Output of a DFT surrogate:

Crystal & Method & Remark & Electron Schottky barrier [eV] \\
\hline
YRh2 on ZnO(10-10) & ML-r²SCAN with HSE06 band edges & this method failed a lab check & -0.21 \\
PdAs2/CdS(10-10) interface & ML-r²SCAN with HSE06 band edges & this method failed a lab check & 0.53 \\
Hf5Ge3/InAlP2(001) interface & ML-r²SCAN with HSE06 band edges & this method failed a lab check & 1.05 \\
VSn2/AlN(10-10) interface & ML-r²SCAN with HSE06 band edges & this method failed a lab check & 2.37 \\